# ML estimates for real and hypothetical materials (not simulated directly)

Q: What does ML-r2SCAN give for a (111) slab of LiMnCu<sub>6</sub> in Fm-3m, no. 225?
A: The surface energy is 1.3 J/m2.

Q: What does ML-r²SCAN+rVV10 give for a (0001) slab of Bi<sub>2</sub>CaAl<sub>3</sub> in R-3m, no. 166?
A: The surface energy is 0.5 J/m2.

Q: What does ML-r2SCAN give for the (001) surface of Pt4CuZn in P4/mmm?
A: The surface energy is 1.7 J/m2.

Q: What does ML-r²SCAN+rVV10 give for a (010) slab of Bi<sub>4</sub>ZrTiSe<sub>10</sub> in P1, no. 1?
A: The surface energy is 0.4 J/m2.

Task: estimate the ML-r²SCAN+rVV10 result for a (102) slab of Sr<sub>3</sub>Te<sub>2</sub>S in I4/mmm, no. 139.
Answer: surface energy 0.5 J/m2

Task: estimate the ML-r2SCAN result for a (101) slab of La<sub>7</sub>P<sub>3</sub>W<sub>4</sub>O<sub>30</sub> in P-1, no. 2.
Answer: surface energy 0.6 J/m2

Task: estimate the ML-r²SCAN+U result for a (0001) slab of BaBi<sub>2</sub>Co<sub>2</sub>O<sub>8</sub> in R-3, no. 148.
Answer: surface energy 0.4 J/m2

Task: estimate the ML-r2SCAN result for the (10-12) surface of KSb4O6(N3) in P6/mmm.
Answer: surface energy 0.4 J/m2

Q: What does ML-r²SCAN+rVV10 give for a (001) slab of SnSe (tin monoselenide) in Pnma, no. 62?
A: The surface energy is 0.3 J/m2.

Task: estimate the ML-r2SCAN result for a (21-32) slab of La<sub>7</sub>SnN<sub>2</sub>O<sub>8</sub> in P6<sub>3</sub>/mcm, no. 193.
Answer: surface energy 0.8 J/m2

Q: What does ML-r2SCAN give for a (01-15) slab of FeNi<sub>3</sub>N<sub>4</sub> in R-3m, no. 166?
A: The surface energy is 1.1 J/m2.

Task: estimate the ML-r²SCAN+rVV10 result for a (103) slab of AgHgCdInS<sub>4</sub> in I-4, no. 82.
Answer: surface energy 0.6 J/m2